Machine-learning estimates, not calculations

ML-HSE06 gives F on O's site next to P on Hf's site in polar orthorhombic HfO2 in Pca21 (remark: shallow levels aren't counted) a position of the -4/-6 level above the VBM of 5.92 eV.